Read every value below as a machine-learned estimate of what the stated method would give, not as a calculation or measurement. Some random noise has been added.

Entry for Sn(100)/Fe2P-type Pd2Si(11-21) with 2.8e14 atoms/cm² of Cl between film and substrate (remark: not checked against measurements): ML-estimated r2SCAN separation energy per unit area (after relaxation, impurity kept on the side that minimizes the energy) = 0.9 J/m².
The predicted relaxed work of separation (impurity left on the energetically preferred surface) for the Mo(110)/YF3(010) (β-YF3 structure) interface after the addition of 1.1e15 Ti atoms per square centimetre (remark: not checked against measurements), using ML-estimated r2SCAN, is about 1.0 J/m2.
The ML-estimated r2SCAN result for the work of separation (relaxed, with the impurity staying on whichever surface gives the lower energy) of Cu(111)/molybdenum disilicide-type WSi2(001) with 1.2e15 atoms/cm² of C between film and substrate (remark: not checked against measurements) is about 1.0 J/m².
Checked the ML-estimated r2SCAN work of separation after relaxation for CuPd(110) on tugarinovite-type WO2(100) with 4.5e14 C atoms per square centimetre trapped beneath the film (remark: not checked against measurements) and got 1.3 J/m².
The relaxed separation work for the Ag(001)/molybdenum disilicide-type MoSi2(001) boundary decorated with 7.6 H atoms per square nanometre (remark: this method has passed no lab check, and failed one on pairs that react), according to ML-estimated r2SCAN+rVV10, is 1.5 J/m².
Checked the ML-estimated r2SCAN+rVV10 relaxed separation work for Au(111) on BaO-ended BaZrO3(001) (cubic perovskite structure) with 1.3e15 atoms/cm² of H between them (remark: this method failed a lab check: a work of adhesion's change between two substrates) and got about 0.9 J/m2.
Within the ML-estimated r2SCAN approximation, the relaxed interfacial work of separation for an interface holding O at a coverage of 2/3 ML between Pd(111) and MoO2(-101) (tugarinovite structure) (remark: not checked against measurements) takes the value about 0.36 J/m².
For reference, the ML-estimated r2SCAN+rVV10 relaxed work of separation for a film of W(110) on C-ended ζ-Fe2N-type W2C(110) with 4.4e14 atoms/cm² of N at the interface (remark: this method has passed no lab check, and failed one on pairs that react) is about 3.2 J/m².
Going by ML-estimated r2SCAN, the relaxed separation energy per unit area for the Ag(111)-on-Si-ended A15-type V3Si(111) interface carrying Cl at an areal density of 10.6 nm^-2 (remark: not checked against measurements) should be 0.34 J/m2.
[ML-estimated r2SCAN+rVV10] The interfacial work of separation (both surfaces relaxed, impurity retained by the one that binds it more strongly) for Cr(110) on HfO2(101) (tetragonal zirconia structure) with a sheet density of 9.8e14 F atoms per cm² between them (remark: this method failed a lab check: a work of adhesion's change between two substrates) is 1.3 J/m².
If ML-estimated r2SCAN is used for a film of In(101) on Al-ended 211 MAX-type Ti2AlN(0001) with 1.3e15 O atoms per square centimetre at the interface (remark: not checked against measurements), the resulting relaxed adhesion energy (work per area to split the interface, minimized over which surface keeps the impurity) is 0.1 J/m².
Going by ML-estimated r2SCAN+rVV10, the work of adhesion (energy per area to part the interface into relaxed surfaces, leaving the impurity where the energy is lower) for the Sn(100)-on-Si-ended 312 MAX-type Ti3SiC2(0001) interface carrying 1.3e15 H atoms per square centimetre (remark: this method has passed no lab check, and failed one on pairs that react) should be 0.81 J/m2.
The ML-estimated r2SCAN+rVV10 functional places the relaxed separation energy per unit area for CoSi2(111) (fluorite structure) covered first with F at a dose of 2.5e14 cm^-2 and then with Bi(0001) (remark: this method has passed no lab check, and failed one on pairs that react) at 0.6 J/m².
